# Output of a DFT surrogate for known or invented materials (not first-principles results)

crystal; theory; remark; interfacial work of separation [J/m2]
hexagonal MoS₂(0001)/1T-PtTe₂(0001); ML-r2SCAN+rVV10; this method failed a lab check; 0.36
rhombohedral KNdS₂(101̄4)/tetragonal BaTiO₃(100), fit 2; ML-r2SCAN+rVV10; this method failed a lab check; 1.26
tetragonal Nb₄N₅(001)/orthorhombic TiSi(110); ML-r2SCAN+rVV10; this method failed a lab check; 2.05
R-3m Bi2Se3(0001) on I-4 Cu2ZnSnS4(100); ML-r2SCAN+rVV10; this method failed a lab check; 0.20
rhombohedral GeSb₂Te₄(0001)/rock-salt MgO(100); ML-r2SCAN+rVV10; this method failed a lab check; 0.33
cubic SrTiO₃(100)/monoclinic TaSb₂(201̄); ML-r2SCAN+rVV10; this method failed a lab check; 0.61
trigonal BaZnO₂(101̄2)/tetragonal BiOF(001); ML-r2SCAN+rVV10; this method failed a lab check; 1.04
orthorhombic TiSi(110)/orthorhombic BaNb₂O₆(010); ML-r2SCAN+rVV10; this method failed a lab check; 1.32
rutile RuO₂(100)/hexagonal Zr(0001), fit 4; ML-r2SCAN+rVV10; this method failed a lab check; 6.63
monoclinic Ag₂SiS₃(101̄)/monoclinic Bi₂Se₃O₁₀(100); ML-r2SCAN+rVV10; this method failed a lab check; 0.36
Ama2 Sr2SnS4(010) on F-43m ZnS(110); ML-r2SCAN+rVV10; this method failed a lab check; 0.60
P63/mmc Hf(0001) on F-43m GaSb(111)B, fit 2; ML-r2SCAN+rVV10; this method failed a lab check; 2.93
tetragonal HfSiS(001)/rhombohedral GeSb₂Te₄(0001); ML-r2SCAN+rVV10; this method failed a lab check; 0.30
cubic AlAs(110)/bcc W(100); ML-r2SCAN+rVV10; this method failed a lab check; 3.11
fcc Cu(111)/orthorhombic PtO₂(100); ML-r2SCAN+rVV10; this method failed a lab check; 2.84
cubic Si(100)/sulvanite-type Cu₃TaTe₄(100); ML-r2SCAN+rVV10; this method failed a lab check; 0.97
tetragonal NbAs(001)/tetragonal InGaP₂(100) [zincblende (110)]; ML-r2SCAN+rVV10; this method failed a lab check; 2.92
tetragonal SrMoO₄(001)/tetragonal SnO₂(101); ML-r2SCAN+rVV10; this method failed a lab check; 1.44
orthorhombic Mo₂C(101)/monoclinic HfZrO₄(001) [ferroelectric hafnia (100)]; ML-r2SCAN+rVV10; this method failed a lab check; 2.22
cubic Ir₃Ge₇(100)/hexagonal YGa₂(112̄0); ML-r2SCAN+rVV10; this method failed a lab check; 2.39
cubic C(100)/trigonal SrMg₂Bi₂(0001); ML-r2SCAN+rVV10; this method failed a lab check; 1.78
fcc Al(111)/bcc Cs(110); ML-r2SCAN+rVV10; this method failed a lab check; 0.68
Pnma ZrPtGe(001) on P4mm BaTiO3(210); ML-r2SCAN+rVV10; this method failed a lab check; 1.88
fcc Cu(111)/cubic Fe(100), fit 4; ML-r2SCAN+rVV10; this method failed a lab check; 3.21
tetragonal V₈N(110)/hexagonal GaN(112̄0); ML-r2SCAN+rVV10; this method failed a lab check; 3.73
tetragonal ZrO₂(100)/orthorhombic AlTaO₄(010); ML-r2SCAN+rVV10; this method failed a lab check; 2.11
P6222 NbSi2(0001) on Pnma TiSi(001), fit 4; ML-r2SCAN+rVV10; this method failed a lab check; 3.37
antifluorite Mg₂Si(110)/tetragonal SnO₂(100); ML-r2SCAN+rVV10; this method failed a lab check; 2.12
I-42d ZnSnP2(101) on P-3m1 Ba3MgNb2O9(11-20); ML-r2SCAN+rVV10; this method failed a lab check; 0.83
tetragonal Sn(100)/fcc Cu(111), fit 2; ML-r2SCAN+rVV10; this method failed a lab check; 2.02
rhombohedral Pt₂Te₃(0001)/orthorhombic NiGe(101); ML-r2SCAN+rVV10; this method failed a lab check; 1.23
Im-3m Nb(110) on Pm-3m CoAl(110); ML-r2SCAN+rVV10; this method failed a lab check; 4.60